Formula  Space group  Theory  Electron DOS mass m_de [m₀]
monoclinic KIn5S8  C2/m, No. 12  ML-DFT-r2SCAN  0.23
monoclinic TmTiO3Cl  C2/m, No. 12  ML-DFT-r2SCAN  10
tetragonal LaCuSe2  P-421m, No. 113  ML-r2SCAN+rVV10  0.6
tetragonal GaP2  P43212, No. 96  ML-DFT-r2SCAN  1.9
monoclinic Li4CoTaO6  C2, No. 5  ML-DFT-r2SCAN  8
triclinic B12H8AgN3O3Se  P-1, No. 2  ML-r2SCAN+rVV10  4
trigonal KNaHfF6  P-31c, No. 163  ML-DFT-r2SCAN  0.6
monoclinic Rb2GaBS4  C2, No. 5  ML-r2SCAN+rVV10  1.5